# Learned estimates of DFT results (not calculations)

## Cs2CdI2F2 in #139
ML-r²SCAN + SOC results
valence-band linear Rashba/Dresselhaus spin-splitting coefficient: 0.0000 eV Å